Neural-network predictions (not first-principles results)

Calculations on Sn₆CNO (I4₁/amd, no. 141) with ML-DFT (r2SCAN) yield a worst-axis ρ0λ of 43 ×10⁻¹⁶ Ω m². With ML-r2SCAN+rVV10, we obtain for amorphous In55Si32Ga13 oxide (remark: a learned potential made the glass) a mean bond length of 1.99 angstrom.